Estimated by a model fitted to DFT

* hafnium oxide HfO<sub>2</sub> (Pca2<sub>1</sub>), nitrogen-hafnium pair (N<sub>i</sub>–Hf<sub>i</sub>): ML-DFT-HSE06 pairing energy (isolated defects minus complex) for Hf<sub>i</sub>[2+] + N<sub>i</sub>[-] ⇌ (Hf<sub>i</sub>-N<sub>i</sub>)[+] 1.22 eV
* alpha-Al<sub>2</sub>O<sub>3</sub>, strontium-nitrogen pair (Sr<sub>Al</sub>–N<sub>O</sub>): ML-DFT-HSE06 pairing energy (isolated defects minus complex) for N<sub>O</sub>[3+] + Sr<sub>Al</sub>[+] ⇌ (N<sub>O</sub>-Sr<sub>Al</sub>)[4+] 2.55 eV